Calculated results with some random noise added

{"formula": "HfO2", "case": "interstitially diffusing Mg in charge state +2, polar orthorhombic", "xc": "approximate r2SCAN", "long-range migration barrier (along [0 0 1]) [eV]": 2.22}